BaSnO3(110) covered by LaYO3(001) by ML-r2SCAN+rVV10 (remark: this method failed a lab check) => work of separation 2.98 J/m2
cesium barium chromium hydride (CsBaCrH6) (space group No. 156), (10-12) face, from the bulk band edges by ML-HSE06 => valence band maximum below the vacuum level 5.20 eV